Surrogate-model predictions

Crystal & Method & Ideal work of separation [J/m^2] \\
\hline
TmAu (110) grown on Pd$_{3}$Sn (110) & estimated r²SCAN+rVV10 & 3.3 \\